Estimated by a model fitted to DFT

* 4H-silicon carbide, vacancy-Ag pair (VSi–AgSi): ML-estimated HSE06 E_bind (neutral pair from neutral constituents, positive = bound) 1.58 eV